# Machine-learning estimates for materials that may not exist

| compound | theory | remark | threshold shift [V] |
|---|---|---|---|
| (In,Nb)O$_{x}$-inserted amorphous SiO$_{2}$/HfO$_{2}$ (inserted cations: 75% In, 25% Nb) | ML-r²SCAN | a learned potential made the glass; this method failed a lab check; the HfO2 is largely crystalline | -0.121 |
| (B,Pa)O$_{x}$-inserted amorphous SiO$_{2}$/HfO$_{2}$ (inserted cations: 50% B, 50% Pa) | ML-r²SCAN | a learned potential made the glass; this method failed a lab check; the HfO2 is largely crystalline | -0.238 |
| SiO$_{2}$/HfO$_{2}$ (amorphous, oxide dipole layer with Ba/Ho = 50/50, Ba + Ho dose: 10.9×10¹⁴ atoms/cm²) | ML-r²SCAN | a learned potential made the glass; this method failed a lab check; the HfO2 is largely crystalline | -0.921 |
| (Al,Ba)O$_{x}$-inserted amorphous SiO$_{2}$/HfO$_{2}$ (inserted cations: 75% Al, 25% Ba) | ML-r²SCAN | a learned potential made the glass; this method failed a lab check; the HfO2 is largely crystalline | -0.402 |
| a-SiO$_{2}$/protactinium oxide/a-HfO$_{2}$ heterostructure with an interlayer cation sheet density of 3.6×10¹⁴ cm⁻² | ML-r²SCAN | a learned potential made the glass; this method failed a lab check; the HfO2 is largely crystalline | -0.213 |
| (Eu,Nb)O$_{x}$-inserted amorphous SiO$_{2}$/HfO$_{2}$ (inserted cations: 75% Eu, 25% Nb) | ML-r²SCAN | a learned potential made the glass; this method failed a lab check; the HfO2 is largely crystalline | -0.315 |
| amorphous SiO$_{2}$–HfO$_{2}$ dielectric stack incorporating an interlayer of promethium oxide | ML-r²SCAN | a learned potential made the glass; this method failed a lab check; the HfO2 is largely crystalline | -0.546 |
| a-SiO$_{2}$/gallium oxide/a-HfO$_{2}$ heterostructure with an interlayer cation sheet density of 10.9×10¹⁴ cm⁻² | ML-r²SCAN | a learned potential made the glass; this method failed a lab check; the HfO2 is largely crystalline | 0.134 |
| (Gd,Zr)O$_{x}$-inserted amorphous SiO$_{2}$/HfO$_{2}$ (inserted cations: 50% Gd, 50% Zr) | ML-r²SCAN | a learned potential made the glass; this method failed a lab check; the HfO2 is largely crystalline | -0.257 |
| a-SiO$_{2}$/gadolinium oxide/a-HfO$_{2}$ heterostructure with an interlayer cation sheet density of 3.6×10¹⁴ cm⁻² | ML-r²SCAN | a learned potential made the glass; this method failed a lab check; the HfO2 is largely crystalline | -0.446 |
| amorphous SiO2/HfO2 with an oxide layer of 50% Lu and 50% Sr | ML-r²SCAN | a learned potential made the glass; this method failed a lab check; the HfO2 is largely crystalline | -0.751 |
| amorphous SiO2/HfO2 with an oxide layer of 75% Sr and 25% Cs | ML-r²SCAN | a learned potential made the glass; this method failed a lab check; the HfO2 is largely crystalline | -1.440 |
| (Mo,Zr)O$_{x}$-inserted amorphous SiO$_{2}$/HfO$_{2}$ (inserted cations: 75% Mo, 25% Zr) | ML-r²SCAN | a learned potential made the glass; this method failed a lab check; the HfO2 is largely crystalline | -0.212 |
| amorphous SiO2/HfO2 with an oxide layer of 75% Sc and 25% Ge | ML-r²SCAN | a learned potential made the glass; this method failed a lab check; the HfO2 is largely crystalline | -0.119 |
| (Mo,Ta)O$_{x}$-inserted amorphous SiO$_{2}$/HfO$_{2}$ (inserted cations: 50% Mo, 50% Ta) | ML-r²SCAN | a learned potential made the glass; this method failed a lab check; the HfO2 is largely crystalline | -0.286 |
| (Mg,Li)O$_{x}$-inserted amorphous SiO$_{2}$/HfO$_{2}$ (inserted cations: 75% Mg, 25% Li) | ML-r²SCAN | a learned potential made the glass; this method failed a lab check; the HfO2 is largely crystalline | -0.532 |